Ti₂Al₃Fe₇O₁₉ (titanium aluminum iron oxide) shows an ML-estimated thermal conductivity λ of around 5.7 W/(m K).
Yb₀.₃Co₄As₁₁.₉Ge₀.₁ (Im-3, #204) shows an ML-estimated lattice constant a of around 9.47 Å.
HgCo₂Se₄ (mercury cobalt selenide) shows an ML-estimated band gap of around 0.42 electron volts.
Eu₃P₄Se₁₆Y₂ shows an ML-estimated band gap of around 1.7 electron volts.
Ba0.97Sn0.03Fe2Se3 shows an ML-estimated band gap of around 0.03 electron volts.
Ir0.58Ni0.342Fe0.018Se2 shows an ML-estimated Debye temperature Θ_D of around 270 K.
YbF₂.₉Cl₀.₁ shows an ML-estimated band gap of around 5.2 electron volts.
Sr₀.₀₂Ca₀.₉₈V₂O₄ (strontium calcium vanadium oxide) shows an ML-estimated band gap of around 2.2 electron volts.
Ca₇In₄P₉ (calcium indium phosphide) shows an ML-estimated phononic thermal conductivity of around 0.68 W/(m K).
FeI₃ (iron iodide) shows an ML-estimated high-frequency permittivity of around 6.2.
the Yb-Mn-Bi compound YbMn₂Bi₂ shows an ML-estimated band gap of around 0.19 electron volts.
MnZn₅Se (manganese zinc selenide) shows an ML-estimated band gap of around 1.2 electron volts.